C7H13Br3OTe (P-1) was studied in ML-DFT (r2SCAN), where its high-frequency dielectric constant ε∞ equals 3.36.

Within ML-DFT (r2SCAN), La12InAg3Pd4 (P4) is found to have a plasma frequency ωp of 1.82 eV.

Fm-3m Pt(100) on P63/mmc MoSe2(0001) was studied in ML-r2SCAN+rVV10 with HSE06 band edges (remark: this method failed a lab check), where its Schottky barrier Φn equals 0.77 eV.

Te₁₀H₁₂CdN₂O₈Se₂ (P2₁/c, No. 14) was studied in ML-r2SCAN+rVV10, where its heat of formation equals -0.58 eV atom⁻¹.